Surrogate-model predictions

Task: estimate the ML-predicted HSE06 result for the Br_O-N_i complex in monoclinic HfO2 in P21/c (remark: shallow levels aren't counted).
Answer: E(0/-2) − E_VBM 3.4 eV

Task: estimate the ML-HSE06 result for Re substituting for Si directly beside the Ti_Hf substitutional defect in HfSiO4 in I41/amd (remark: shallow levels aren't counted).
Answer: -2/-3 ionization level above the VBM 6.45 eV

Task: estimate the surrogate HSE06 result for a pair made of a missing O atom and an interstitial vanadium atom in sapphire (Al2O3) (remark: shallow levels aren't counted).
Answer: transition level above valence band (+1/0) 5.89 eV

Task: estimate the surrogate HSE06 result for a nearest-neighbor pair of Ta on the Al site and Sn on the Al site in rhombohedral LaAlO3 in R-3c (remark: shallow levels aren't counted).
Answer: transition level above valence band (+3/+2) 4.32 eV

Q: What does ML-estimated HSE06 give for P on Ga's site next to Si on Ga's site in wurtzite GaN (remark: shallow levels aren't counted)?
A: The ε(+3/+1) − E_V is 2.38 eV.

Task: estimate the ML-estimated HSE06 result for a Mn interstitial next to interstitial Ni in diamond cubic Si in Fd-3m (remark: shallow levels aren't counted).
Answer: +2/+1 level relative to the VBM 0.3 eV

Q: What does ML-HSE06 give for substitutional Sr on the Zr site as a nearest neighbour of a single N interstitial in monoclinic ZrO2 in P21/c (remark: shallow levels aren't counted)?
A: The transition level above valence band (+3/+1) is 0.8 eV.

Task: estimate the estimated HSE06 result for the nearest-neighbour configuration of one Cl atom in place of a host O atom and an interstitial F atom in wurtzite ZnO (remark: shallow levels aren't counted).
Answer: +1/0 level, VBM-referenced 0.07 eV

Task: estimate the ML-HSE06 result for interstitial Be beside P at a Si site in α-quartz SiO2 (remark: shallow levels aren't counted).
Answer: transition level above valence band (+1/-1) 6.53 eV

Q: What does estimated HSE06 give for nitrogen replacing an oxygen atom next to a cobalt interstitial in monoclinic Ga2O3 (remark: shallow levels aren't counted)?
A: The transition level above valence band (+4/+3) is 0.51 eV.

Task: estimate the ML-HSE06 result for boron on the indium site paired with beryllium in place of one indium atom in bixbyite In2O3 (remark: shallow levels aren't counted).
Answer: ε(+2/+1) referenced to the valence band edge 0.58 eV

Task: estimate the ML-HSE06 result for a single Si vacancy and Mo occupying one Si site on neighbouring sites in 4H-SiC in P63mc (remark: shallow levels aren't counted).
Answer: energy of the -1/-2 transition above the valence band top 2.23 eV

Task: estimate the ML-predicted HSE06 result for Zn substituting for Ga paired with a Cr atom at an interstitial site in zinc-blende GaSb (remark: shallow levels aren't counted).
Answer: ε(+1/0) − E_V 0.26 eV

Q: What does surrogate HSE06 give for the nearest-neighbour configuration of the F interstitial and Si at a site normally held by C in cubic diamond (C) (remark: shallow levels aren't counted)?
A: The 0/-1 thermodynamic level (from VBM) is 0.77 eV.

Task: estimate the ML-predicted HSE06 result for Ge on Cu's site next to interstitial C in Cu2O in Pn-3m (remark: shallow levels aren't counted).
Answer: +1/0 level relative to the VBM 0.67 eV

Task: estimate the estimated HSE06 result for an O atom occupying a N site next to Re replacing a B atom in h-BN in P63/mmc (remark: shallow levels aren't counted).
Answer: +2/+1 charge-state transition energy above the VBM 1.46 eV